Estimates from a network trained on simulations for possibly hypothetical materials (not calculations)

[ML-r2SCAN] Yb3RbF10 [Fm-3m, No. 225], absolute temperature 300 K: isotope-pure lattice thermal conductivity (LTC) = 2.71 W/(m K)